Estimates for ideal, clean interfaces

## Imm2 Cu2SnTe3(010) on Fddd Ag2SeO4(011)
ML-estimated r²SCAN+rVV10 results
remark: this method failed a lab check: work of separation
work of separation (WoS): 0.69 J/m^2

## Ce(001)/orthorhombic perovskite-structured NaTaO3(001)
ML-estimated r²SCAN+rVV10 results
remark: this method failed a lab check: a work of adhesion's change between two substrates
interfacial cleavage energy: 1.73 J/m^2

## BaSnO3(110) (Pm-3m) with a ZrAl3(001) (I4/mmm) overlayer
ML-estimated r²SCAN+rVV10 results
remark: this method failed a lab check: work of separation
work of separation (WoS): 2.51 J/m^2

## Mo2N(101) (I41/amd) with a Cu3Ge(100) (Pmmn) overlayer
ML-estimated r²SCAN+rVV10 results
work of separation (WoS): 3.84 J/m^2

## Sr3BiN(100) (Pm-3m) with a Ba3SnO(100) (Pm-3m) overlayer
ML-estimated r²SCAN+rVV10 results
remark: this method failed a lab check: work of separation
work of separation (WoS): 1.06 J/m^2

## ZrS3(001) (P21/m) with a HfO2(011) (Pbca) overlayer
ML-estimated r²SCAN+rVV10 results
work of separation (WoS): 0.41 J/m^2

## I4/mmm Mn2Au(001) on Pnma PbBr2(001)
ML-estimated r²SCAN+rVV10 results
remark: this method failed a lab check: work of separation
work of separation (WoS): 0.92 J/m^2

## Na2O(110) (Fm-3m) with a Ca(110) (Fm-3m) overlayer
ML-estimated r²SCAN+rVV10 results
remark: this method failed a lab check: work of separation
work of separation (WoS): 1.51 J/m^2

## R-3c Zr3O(11-23) on I-42m Cu2CdSnTe4(001)
ML-estimated r²SCAN+rVV10 results
remark: this method failed a lab check: work of separation
work of separation (WoS): 2.39 J/m^2

## P21/m PbTi3O7(001) on I4/mmm Dy2O2Te(101)
ML-estimated r²SCAN+rVV10 results
work of separation (WoS): 1.84 J/m^2

## TaB2(10-12) (P6/mmm) with a NbRh3(111) (Pm-3m) overlayer
ML-estimated r²SCAN+rVV10 results
work of separation (WoS): 4.27 J/m^2

## Ga2Te5(101) (I4/m) with a Bi(0001) (R-3m) overlayer
ML-estimated r²SCAN+rVV10 results
remark: this method failed a lab check: work of separation
work of separation (WoS): 0.32 J/m^2